{"formula": "trigonal KRbAl2Te2Se2O16", "sg": "P-3m1", "xc": "ML-r2SCAN", "formation energy from the elements [eV atom⁻¹]": -1.55}
{"formula": "monolayer MoSe2–a-La0.8Ti0.2O1.6 interface", "xc": "ML-r2SCAN with hybrid band edges", "remark": "a learned potential made the glass; this method failed a lab check", "band offset CBM(insulator) − CBM(semiconductor) [eV]": 3.27}
{"formula": "orthorhombic Sr3Al2Si3", "sg": "Cmcm", "xc": "ML-r2SCAN", "formation energy from the elements [eV atom⁻¹]": -0.42}
{"formula": "trigonal Bi2In4S9", "sg": "P-3c1", "case": "Pm-on-In substitution, at the allowed chemical potentials that minimize its formation energy", "xc": "ML-r2SCAN with HSE06 band edges", "remark": "further charges may be stable", "midgap formation energy [eV]": 0.37}
{"formula": "monolayer WSe2–a-Sr0.6Hf0.4O1.4 interface", "xc": "ML-r2SCAN with hybrid band edges", "remark": "a learned potential made the glass; this method failed a lab check", "band offset CBM(insulator) − CBM(semiconductor) [eV]": 2.90}
{"formula": "BaNbO3(110)/Sr2In2O5(100) stack, fit 2", "xc": "ML-r2SCAN+rVV10 with HSE06 band edges", "remark": "this method failed a lab check", "Schottky barrier Φn [eV]": 0.22}
{"formula": "monoclinic RbAg3Se2", "sg": "C2/m", "xc": "ML-r2SCAN", "static dielectric constant ε0": 15.2}
{"formula": "cubic MgPtBe4", "sg": "F-43m", "xc": "ML-r2SCAN, quasi-harmonic to first order", "r²SCAN orientation-averaged coefficient of linear thermal expansion at 300 K [×10⁻⁶ K⁻¹]": 10.8}
{"formula": "LaSF(001)/SiC(100) [F-43m] heterostructure", "xc": "ML-r2SCAN+rVV10 with HSE06 band edges", "band offset VBM(film) − VBM(substrate) [eV]": -0.88}
{"formula": "tetragonal CaCr2As2", "sg": "I4/mmm", "xc": "ML-PBEsol", "intrinsic resistivity at 300 K [uOhm cm]": 57}
{"formula": "CuZn(110)/ζ-Fe2N-structured V2C(111) interface", "xc": "ML-r2SCAN+rVV10", "remark": "this method failed a lab check", "separation work [J m-2]": 2.99}
{"formula": "monoclinic C8H13F2N3O3Te", "sg": "P2_1", "xc": "ML-r2SCAN+rVV10", "conduction-band effective mass [mₑ]": 6.0}